A fitted model's guesses for real and hypothetical materials (not calculations).

Mg5LaGeSbN2 (space group Pmmm), (010)-oriented surface by ML-r2SCAN → surface energy σ 0.93 J/m^2
BaCuAl6 intermetallic (space group P4) by ML-r2SCAN → bulk elastic modulus 66 GPa
Nb3Ga in contact with 4H-SiC(0001) by ML-r²SCAN with HSE06 band edges (remark: this method failed a lab check) → n-type barrier height 0.92 eV
Ba3Y4Al7 intermetallic (space group C2/m) by ML-r2SCAN → estimated energy band gap 0.00 eV
AgCuAlGaS4 (space group I-4) by ML-HSE06 with spin-orbit coupling → estimated energy band gap 2.59 eV
BaAg2S2 (barium silver sulfide) (space group P-3m1), (0001)-oriented surface by ML-r2SCAN → surface energy σ 0.36 J/m^2
Fe4P3Ge (space group P4/mmm), (110)-oriented surface by ML-r2SCAN → vacuum work function 4.80 eV
Sr8MgPd2 (space group C2/m) by ML-r2SCAN → ΔHf -0.21 eV/atom
Hf3Zn6GePd5 (space group P4/mmm) by ML-r2SCAN → bulk elastic modulus 146 GPa
indium-silver-arsenic-selenium glass (15 at.% In, 2 at.% Ag, 15 at.% As and 68 at.% Se) by ML-r²SCAN+rVV10 (remark: a learned potential made the glass) → density ρ 4.92 g/cm^3
Ga2Li3PaS6 (space group C2/m) by ML-r²SCAN+rVV10 → electron effective mass 11.4 mₑ
VTe2/single-layer MoSe2 by ML-r²SCAN+rVV10 → energy per unit area to separate the interface into unrelaxed slabs 0.30 J/m^2